These calculated values have been blurred a little, so none is exact.

The approximate HSE06 (Ansatz, unrelaxed) result for the ΦBn shift of the phosphorus impurity occupying germanium site 3 in plane 4, surrounded by 1 Ge and 3 Si, at an amorphous Ti0.50(Si,Ge)0.50 contact on Si0.5Ge0.5 (sample 2) is -0.36 eV.
The approximate r2SCAN (VASP, relaxed, cutoff ev: 400) value of the ΦBn shift for C_Si in the film at the a-Ti0.50(Si,Ge)0.50/Si0.5Ge0.5 interface (sample 12, site 6, neighbors: 4 Ti, 1 Ge, 1 Si) is about -0.13 eV.
Approximate r2SCAN (Ansatz, unrelaxed) predicts the ΦBn shift for the Ga impurity occupying Si site 7 in the amorphous Ti0.50Si0.50 contact film on Si (sample 15, neighbouring atoms: 7 Ti and 1 Si) to be about 0.15 eV.
For the Sb-on-Si defect in atomic layer 2 (site 4, next to 4 Si atoms) of the Si/amorphous Mo0.33Si0.67 junction, sample 2, approximate r2SCAN (Ansatz, on VASP's structure, k points: 4) gives the ΦBn shift as about -0.25 eV.
Within approximate r2SCAN (Ansatz, unrelaxed, k points: 3), the ΦBn shift for substitutional P on Si site 8 of plane 5, with 4 Si nearest neighbors, in wide sample 1 of an amorphous Ti0.50Si0.50 contact to Si comes to -0.42 eV.
We consider the P-on-Ge defect in atomic layer 2 (site 1, next to 4 Ge atoms) of the Ge/amorphous Ni0.50Ge0.50 junction, sample 3, for which the approximate r2SCAN (VASP, relaxed) ΦBn shift is -0.49 eV.
Based on approximate r2SCAN (VASP, relaxed, k points: 4, spin orbit: False), the ΦBn shift for an amorphous Ti0.33(Si,Ge)0.67 contact on Si0.5Ge0.5 (sample 4) with the Ge atom at site 4 of layer 3 (coordinated to 1 Ti, 1 Ge and 3 Si) replaced by Sb is estimated at about -0.51 eV.
With exchange and correlation described by approximate HSE06 with spin–orbit coupling, the ΦBn shift for the B-on-Si defect in atomic layer 4 (site 2, next to 4 Si atoms) of the Si/amorphous Ti0.50Si0.50 junction, sample 20 is about 1.02 eV.
For a system consisting of substitutional P on Si site 24, coordinated by 6 Ti and 3 Si, on the film side of the interface between Si and amorphous Ti0.50Si0.50 (wide sample 7), the approximate HSE06 with spin–orbit coupling ΦBn shift is about -0.2 eV.
Within approximate r2SCAN (VASP, unrelaxed), the ΦBn shift for P for Si in plane 1 (site 1, with 1 Ti, 1 Ge and 2 Si as neighbours) at a contact of amorphous Ti0.50(Si,Ge)0.50 on Si0.5Ge0.5, sample 3 comes to about -0.2 eV.
